ML estimates for possibly hypothetical materials (not first-principles results):

crystal, space group, method, result
Hf4P2Se, "R-3m, No. 166", ML-DFT-r2SCAN, lowest plasma frequency 1.92 eV
Co2FePdSb2, "P3m1, No. 156", ML-DFT-r2SCAN, log moment slope with log volume 0.81
CsGdSnCl6, "P312, No. 149", ML-r2SCAN+rVV10 shifted to the HSE06 gap, birefringence at 589 nm 0.043
NaZnGaF6, "P-31c, No. 163", ML-DFT-r2SCAN, highest polar longitudinal frequency 553 cm-1